Pd3RhSe4 (P-3m1), (0001) surface | ML-r²SCAN | vacuum work function 5.2 eV
orthorhombic LiCaSb (Pnma) | ML-r²SCAN | valence-band hole effective mass 0.30 m₀
Ba2Al3BiO9 (P-1) | ML-r²SCAN | elastic shear modulus 43 GPa
CaScCF (Pmmn), (001) surface, from the bulk band edges | ML-r2SCAN+rVV10 | ionization potential 2.5 eV
amorphous Cr44Zr41Ta15 oxide | ML-r2SCAN with HSE06's shift (remark: a learned potential made the glass; this method failed a lab check) | predicted optical band gap Eg from the Tauc plot 3.9 eV
monoclinic C4H8BNaO4 (C2/c) | ML-r²SCAN | bulk elastic modulus 15 GPa
cubic LiBeP (F-43m) | ML-r²SCAN | ε_inf 7.6
a-B0.5Ga0.5O0.91N0.39/gallium arsenide heterojunction | ML-r2SCAN with hybrid band edges (remark: a learned potential made the glass; this method failed a lab check) | conduction-band offset ΔEc (barrier for electrons) 1.6 eV
orthorhombic BiAs3O9 (Pnma), neutral oxygen-site vacancy, O-rich | ML-r²SCAN | formation energy 2.2 eV
I4/m Ti5Te4(110) on Ima2 Ca2Al2O5(110) | ML-r2SCAN+rVV10 with HSE06 band edges (remark: this method failed a lab check) | n-type Schottky barrier height 2.4 eV
monoclinic NaInN4O12 (P2_1/c) | ML-HSE | predicted bandgap 5.3 eV
interface of In0.125Ga0.875P with In0.3125Ga0.6875P, strained to AlP (110) | ML-HSE06 + spin-orbit coupling (remark: this method failed a lab check) | valence band offset ΔEv (positive if lower in In0.3125Ga0.6875P) -0.1 eV